At the ML-r2SCAN+rVV10 level, the Im-3m Na(111)/Immm CsS(010) interface (remark: this method failed a lab check) shows a work of separation of 0.34 J/m².
According to ML-r2SCAN+rVV10, the Fm-3m RbCl(110)/Pnma LaGaO3(001) interface (remark: this method failed a lab check) has a work of separation of 0.57 J/m².